A fitted model's guesses for materials that may not exist (not simulated directly).

Task: estimate the ML-r2SCAN+U result for MgF₂ (P4₂/mnm).
Answer: highest longitudinal phonon frequency at gamma 645 cm-1

Q: What does ML-r2SCAN+rVV10 give for Ag4ZrTe4 (Imm2)?
A: The highest longitudinal phonon frequency at gamma is 236 cm-1.

Q: What does ML-r2SCAN+rVV10 give for Sr₂Ca₆Te₃Se₅ (P-3m1)?
A: The highest longitudinal phonon frequency at gamma is 253 cm-1.

Task: estimate the ML-r2SCAN+rVV10 result for LaRhSe3 (Pnma).
Answer: highest longitudinal phonon frequency at gamma 251 cm-1

Q: What does ML-r2SCAN+rVV10 give for Al₄Ag₂Te₇Au₂Se (Cc)?
A: The highest longitudinal phonon frequency at gamma is 367 cm-1.

Q: What does ML-r2SCAN+U give for CoGa2O4 (Fd-3m)?
A: The highest longitudinal phonon frequency at gamma is 671 cm-1.

Q: What does ML-r2SCAN meta-GGA give for Be₅In₂S₈ (I-4m2)?
A: The highest longitudinal phonon frequency at gamma is 635 cm-1.

Task: estimate the ML-r2SCAN meta-GGA result for SrBiO₂Cl (Cmcm).
Answer: highest longitudinal phonon frequency at gamma 596 cm-1

Task: estimate the ML-r2SCAN meta-GGA result for Sr2Au4Te9F2 (Fdd2).
Answer: highest longitudinal phonon frequency at gamma 282 cm-1

Task: estimate the ML-r2SCAN meta-GGA result for Ca₂SnO₄ (P2₁/c).
Answer: highest longitudinal phonon frequency at gamma 698 cm-1

Task: estimate the ML-r2SCAN meta-GGA result for HgGaPS (R3m).
Answer: highest longitudinal phonon frequency at gamma 389 cm-1

Q: What does ML-r2SCAN meta-GGA give for LiVO₂(SeO₃) (P2₁2₁2₁)?
A: The highest longitudinal phonon frequency at gamma is 986 cm-1.

Task: estimate the ML-r2SCAN+rVV10 result for Fr₂Zn₃S₄ (Ibam).
Answer: highest longitudinal phonon frequency at gamma 331 cm-1

Q: What does ML-r2SCAN meta-GGA give for Ca₂MgCl₂O₇ (P2₁)?
A: The highest longitudinal phonon frequency at gamma is 948 cm-1.

Task: estimate the ML-r2SCAN meta-GGA result for Na₃Lu₂P₃F₂₄ (C2).
Answer: highest longitudinal phonon frequency at gamma 932 cm-1

Task: estimate the ML-r2SCAN+rVV10 result for Cs₂Se (Pnma).
Answer: highest longitudinal phonon frequency at gamma 139 cm-1

Q: What does ML-r2SCAN meta-GGA give for InGaTeSe₄ (Cc)?
A: The highest longitudinal phonon frequency at gamma is 268 cm-1.

Q: What does ML-r2SCAN meta-GGA give for CdNb₂O₆ (P2₁/c)?
A: The highest longitudinal phonon frequency at gamma is 883 cm-1.

Q: What does ML-r2SCAN meta-GGA give for Ni₃NF₃ (P2₁/m)?
A: The highest longitudinal phonon frequency at gamma is 695 cm-1.

Q: What does ML-r2SCAN meta-GGA give for RbF (R3m)?
A: The highest longitudinal phonon frequency at gamma is 282 cm-1.

Task: estimate the ML-r2SCAN meta-GGA result for PbSO₃ (P2₁/m).
Answer: highest longitudinal phonon frequency at gamma 1007 cm-1

Task: estimate the ML-r2SCAN meta-GGA result for Ho(SO₃)F (Fd-3m).
Answer: highest longitudinal phonon frequency at gamma 1114 cm-1

Task: estimate the ML-r2SCAN meta-GGA result for La₃Sc₂Bi₃O₁₂ (P-1).
Answer: highest longitudinal phonon frequency at gamma 660 cm-1

Task: estimate the ML-r2SCAN meta-GGA result for Ti4Sn(PO4)6 (R-3).
Answer: highest longitudinal phonon frequency at gamma 1239 cm-1

Q: What does ML-r2SCAN meta-GGA give for BiZn₂SbO₆ (R3)?
A: The highest longitudinal phonon frequency at gamma is 695 cm-1.

Task: estimate the ML-r2SCAN+U result for Ba3TeO6 (R3).
Answer: highest longitudinal phonon frequency at gamma 682 cm-1

Q: What does ML-r2SCAN meta-GGA give for Li₂P₂S₆ (Immm)?
A: The highest longitudinal phonon frequency at gamma is 676 cm-1.

Q: What does ML-r2SCAN+rVV10 give for Ba₅P₂S₂ (Ima2)?
A: The highest longitudinal phonon frequency at gamma is 284 cm-1.

Q: What does ML-r2SCAN meta-GGA give for LaIn3N4 (I4/mmm)?
A: The highest longitudinal phonon frequency at gamma is 574 cm-1.

Task: estimate the ML-r2SCAN meta-GGA result for SnAgScSe₃ (Cm).
Answer: highest longitudinal phonon frequency at gamma 271 cm-1

Task: estimate the ML-r2SCAN+rVV10 result for AuPSe₂ (Pm).
Answer: highest longitudinal phonon frequency at gamma 474 cm-1

Task: estimate the ML-r2SCAN meta-GGA result for NaAsSeO₆ (P312).
Answer: highest longitudinal phonon frequency at gamma 765 cm-1